4H SiC(0001)B with a cuprite Cu2O(111) overlayer, fit 2 by ML-r²SCAN+rVV10 (remark: this method failed a lab check) => work of separation 3.0 J/m²
LuAs3Ru3Pb2O3 (001) surface (Cm) by ML-r²SCAN => surface energy 0.5 J/m²
TiInGe (Pnma) by ML-r²SCAN => plasma frequency 2.8 eV
CuMgVO4 (Cmcm), Mn on Cu's site, in the growth that favours it most by ML-r²SCAN with HSE06 band edges (remark: further charges may be stable) => formation energy with Fermi level in mid gap 0.9 eV
Si(111) contacted by Fe3Si, with interfacial Ti by ML-r²SCAN with HSE06 band edges (remark: this method failed a lab check) => electron barrier 0.4 eV
Nb2Co2GaSb (001) surface (I-42d), from the bulk band edges by ML-r²SCAN => ionization energy 4.5 eV
Ca2SiSe4 (P21/m), neutral Se vacancy, Se-rich by ML-r²SCAN => formation energy 2.2 eV
KSr2BiO5 (P21/c) by ML-r²SCAN+rVV10 => formation energy -2.2 eV per atom
ZrTiNb3 (Ima2) by ML-r²SCAN => shear modulus 30 GPa
Rh with Mn in solid solution (750 K) by ML-r²SCAN => free energy of segregation to grain boundaries -0.1 eV
a-Ge–Si–Se (11 at.% Ge, 65 at.% Si and 24 at.% Se) by ML-r²SCAN+rVV10 (remark: a learned potential made the glass) => density 3.4 g/cm³
Ca3Al3N5 (P-1) by ML-r²SCAN => electronic permittivity 4.7
LiTaO2F2 (P21/c) by ML-r²SCAN => electronic permittivity 3.3
two-layer BiSe2O5(OAg) by ML-r²SCAN+rVV10 (remark: this method failed a lab check) => work of separation 0.45 J/m²
V2Hf3In (P-3m1) by ML-DFT-LDA => formation energy 0.0 eV per atom
BaPdSnSi2 (I4mm) by ML-r²SCAN => plasma frequency 4.8 eV